Rough figures, taken from calculations and perturbed at random

approximate HSE predicts that the complex formed by an interstitial H atom and a C-on-O substitution (Hᵢ–C_O) in m-HfO₂ (remark: C_O–H_i(+5) may not be converged) has a transition level above valence band (+5/+3) of 2.07 eV. approximate HSE predicts that diffusion of the O_C-Vac_C complex in 4H-CSi (2+ charge state) has a migration barrier (within the (0 0 1) plane) of 4.07 eV. approximate HSE predicts that Si on Ge's site next to Sn on Ge's site in diamond-cubic Ge in Fd-3m has a binding energy (positive if they attract) (between neutral defects) of 0.09 eV. approximate HSE predicts that the complex formed by a native N interstitial and a B-on-Ga substitution (Nᵢ–B_Ga) in α-GaN has a binding energy (positive if they attract) (between neutral defects) of 1.2 eV. approximate HSE gives the complex formed by a Hf-on-In substitution and a F-on-O substitution (Hf_In–F_O) in c-In₂O₃ a binding energy (positive if they attract) (between neutral defects) of -0.19 eV. approximate HSE gives the complex formed by an O vacancy defect and a Si-on-La substitution (Vac_O–Si_La) in hexagonal La₂O₃ in P3̄m1, #164 a binding energy (positive if they attract) (Fermi level at the host's own trapped hole's level) of 0.08 eV. approximate HSE predicts that B migration by the interstitial mechanism in GeO2 in P42/mnm (rutile, charge +3) has a migration barrier (along [0 0 1]) of 0.97 eV. approximate HSE gives the complex formed by an interstitial H atom and an interstitial H atom (Hᵢ–Hᵢ) in cassiterite (O₂Sn) a binding energy (positive if they attract) (Fermi level at mid-gap) of -0.24 eV. approximate HSE predicts that interstitial Na (Naᵢ) diffusion in rhombohedral FOY (1+ charge state) has a migration barrier (within the (0 0 1) plane) of 3.16 eV. approximate r²SCAN gives interstitial Ga (Gaᵢ) diffusion in corundum Al₂O₃ (1+ charge state) a migration barrier (in all three dimensions) of 1.56 eV. approximate HSE predicts that the complex formed by a Ga-on-Hf substitution and an Al-on-Hf substitution (Ga_Hf–Al_Hf) in hafnium zirconium oxide (HfZrO₄) in Pc, #7 (an ordered alloy) has a binding energy (positive if they attract) (Al_Hf(-1) + Ga_Hf(-1) → Al_Hf–Ga_Hf(-2)) of -0.01 eV. approximate r²SCAN predicts that diffusion of the Fe_B-Vac_B complex in zinc-blende AsB (3- charge state, unpaired electrons: 1) (remark: If the spin changes on the way, to 3 unpaired electrons, the barrier in r2SCAN could be as low as 2.51 eV; In HSE06 the form with 3 unpaired electrons is 0.38 eV lower, and its own barrier is 2.86 eV; In r2SCAN, in the smaller cell, this record's own spin lies at only 2.30 eV at the highest saddle of the path with 3 unpaired electrons) has a migration barrier (in all three dimensions) of 3.15 eV. approximate r²SCAN predicts that Si migration by the interstitial mechanism in TiO2 in I41/amd (anatase, charge +4) has a migration barrier (in all three dimensions) of 1.47 eV. approximate HSE gives the complex formed by Sn on a lattice site and S on a lattice site (Sn_C–S_C) in cubic diamond (C) a transition level above valence band (+2/+1) of 2.23 eV. approximate HSE predicts that a Cl-on-Se substitution (Cl_Se) in 2H-Se₂W in P6₃/mmc, #194 (remark: at or just beyond a band edge in HSE06) has a transition level below conduction band (0/-1) of 0.79 eV. approximate HSE predicts that the complex formed by a N-on-O substitution and a F-on-O substitution (N_O–F_O) in cubic O₃Y₂ in Ia3̄, #206 has a transition level above valence band (+3/+1) of 1.8 eV.